- crystalline Nb3Mg on amorphous Al2O3 with 4.5 O/nm² between them: ML-r2SCAN (remark: a learned potential made the glass; this method failed a lab check) metal gate effective work function 3.75 eV
- rhombohedral Be12AsP3N4 in #161: ML-r2SCAN E_f -0.64 eV per atom
- β-AlGaO3/β-Ga1.25Al0.75O3 interface on a (001) β-Al1.25Ga0.75O3 substrate: an ML model of a dielectric-dependent hybrid + spin-orbit coupling (remark: this method failed a lab check) valence band offset (β-AlGaO3 relative to β-Al0.75Ga1.25O3) -0.06 eV
- monoclinic Rb3NbTeS3 in #6: ML-HSE06 predicted band gap 2.66 eV
- Mg3Pd4Sb in R-3m: ML-r2SCAN shear modulus 36.9 GPa
- orthorhombic K2Co2O5 in #63, vacancy-mediated O self-diffusion, ion charge: -2, path: the easiest: ML-r²SCAN on a learned potential's paths activation barrier for hopping 0.93 eV
- CsSi4GeAs5 in P-1: ML-r²SCAN+rVV10 E_f -0.24 eV per atom
- orthorhombic tungsten(VI) dioxydibromide in #26, Te-on-Br substitution: ML-HSE06 (remark: further charges may be stable) (+/0) level relative to the valence band maximum 1.51 eV
- cubic Ti6PdSb in #200, (100) facet: ML-r2SCAN surface energy σ 1.86 J m⁻²
- Ru(0001) on top of shcherbinaite-type V2O5(001): ML-r²SCAN+rVV10 with HSE06 band edges n-type barrier height 0.48 eV
- Zr2NiSi4 in Cmcm, (171) surface: ML-r2SCAN electron work function 4.37 eV
- NiSb on top of ZnO(0001): ML-r²SCAN with HSE06 band edges (remark: this method failed a lab check) n-type barrier height -0.33 eV
- monolayer ZrSe2 on Au(100): ML-r²SCAN+rVV10 with HSE06 band edges (remark: this method failed a lab check) n-type barrier height 0.29 eV
- tetragonal RuZnSn4 in #140, (211) facet: an ML model of the study of adsorption in HSE06 (starting from r²SCAN's structures) CO adsorption energy (HSE06) -1.50 eV
- rhombohedral Sr12RhAu6 in #148: ML-r2SCAN plasma frequency ωp 1.84 eV
- alpha-lithium iron(II) phosphate: ML-r²SCAN+U (remark: without LO-TO splitting) highest-frequency Γ mode without LO–TO splitting 1113 cm-1
- cubic SiC2N4(111)/cubic Bi2Sn2O7(110) junction: ML-r²SCAN+rVV10 (remark: this method failed a lab check) work of separation 1.11 J m⁻²
- orthorhombic PaBIr3Pt in #20: ML-r2SCAN room-temperature resistivity 61 μΩ cm
- tetragonal MgNb2Cd3N6 in #136, H interstitial: an ML model of the study of a defect (r²SCAN, against HSE06's band edges) (remark: further charges may be stable) formation energy of the defect with the Fermi level at mid-gap, under growth conditions that favour it 0.33 eV
- monoclinic Ni3AuZn in #12: ML-r2SCAN plasma frequency ωp 4.59 eV
- monoclinic K2Sr2Te3 in #7: ML-r2SCAN isotropic average of the lattice thermal conductivity tensor at room temperature without isotopic disorder (phonon Boltzmann equation, r2SCAN meta-GGA) 0.86 W/m·K
- LaB6 on top of AlN(10-10): ML-r²SCAN with HSE06 band edges (remark: this method failed a lab check) n-type barrier height 2.41 eV
- MgTi(GaO3)2 in R-3: ML-r²SCAN+U E_f -2.66 eV per atom
- Pb0.5Sr0.5SnO3/LaScO3 interface on a (001) Sr0.5Pb0.5TiO3 substrate: an ML model of a dielectric-dependent hybrid + spin-orbit coupling (remark: this method failed a lab check) valence band offset (Sr0.5Pb0.5SnO3 relative to LaScO3) 0.51 eV
- trigonal Sr21Cu14Ge2Bi33 in #143: ML-r²SCAN+rVV10 predicted band gap 0.00 eV
- face-centered cubic Pt(111)/body-centered cubic W(100) junction: ML-r²SCAN+rVV10 (remark: this method failed a lab check) work of separation 5.76 J m⁻²
- single-layer SnS2 supported on NiTe2: ML-r²SCAN+rVV10 with HSE06 band edges (remark: this method failed a lab check) n-type barrier height 0.25 eV
- YHfGa4 in Cmcm, (010) surface: ML-r2SCAN surface energy σ 1.12 J m⁻²
- single-layer TiS3 supported on Cu(111): ML-r²SCAN+rVV10 work of separation without relaxation 1.35 J m⁻²
- amorphous Zr0.49Al0.27Hf0.24O1.865: ML-r²SCAN+rVV10 (remark: a learned potential made the glass) gravimetric density 6.05 g/cm3
- cubic Fe3Co10Ni2Se20 in #227: ML-r2SCAN (remark: without LO-TO splitting) highest-frequency Γ mode without LO–TO splitting 292 cm-1
- single-layer WSSe (Se side down) supported on Cu3Au(111): ML-r²SCAN+rVV10 with HSE06 band edges (remark: this method failed a lab check) n-type barrier height 0.91 eV